Estimated by a model fitted to DFT

[ML-predicted r2SCAN+rVV10] hexagonal Ti2AlC(0001) covered by P-Ti3AlC(100): work of separation = 3.99 J/m2